Surrogate-model predictions for possibly hypothetical materials

| compound | symmetry | system | theory | EA [eV] |
|---|---|---|---|---|
| AgLaO2 (01-12) surface | R-3m, No. 166 | from the bulk band edges | ML-r²SCAN | 1.93 |
| CuGdOS (11-1) surface | P21/c, No. 14 | from the bulk band edges | ML-r²SCAN | 2.59 |
| AgLaSeTe (21-34) surface | R-3m, No. 166 | from the bulk band edges | ML-r²SCAN | 3.20 |
| F5GaLi4O6P2 (001) surface | P-1, No. 2 | from the bulk band edges | ML-r²SCAN | 1.99 |
| EuFLiSe (100) surface | P4/nmm, No. 129 | from the bulk band edges | ML-HSE06 | 1.35 |
| BaSbF5 | Pbcm | (120) surface, from the bulk band edges | ML-HSE06 | 1.62 |
| Gd2InMnO6 (10-1) surface | P21/c, No. 14 | from the bulk band edges | ML-r²SCAN+U | 3.50 |
| Al2S3Se (10-11) surface | P3m1, No. 156 | from the bulk band edges | ML-r²SCAN+rVV10 | 4.89 |
| S6Sc3Sn (10-11) surface | R-3, No. 148 | from the bulk band edges | ML-HSE06 | 4.66 |
| β-HNaO4S (011) surface | - | from the bulk band edges | ML-r²SCAN+rVV10 | 1.19 |
| AsF7Li (010) surface | Pnma, No. 62 | from the bulk band edges | ML-r²SCAN | 7.49 |
| AuOTl (001) surface | I4/mmm, No. 139 | from the bulk band edges | ML-HSE06 | 3.64 |
| C12H8FN2O2V (110) surface | P-1, No. 2 | from the bulk band edges | ML-r²SCAN | 3.95 |
| CuNi9O10 (120) surface | P-1, No. 2 | from the bulk band edges | ML-r²SCAN+U | 3.46 |
| BiFO (001) surface | P4/nmm, No. 129 | from the bulk band edges | ML-HSE06 | 2.85 |
| InO3Y (101) surface | Pnma, No. 62 | from the bulk band edges | ML-HSE06 | 2.57 |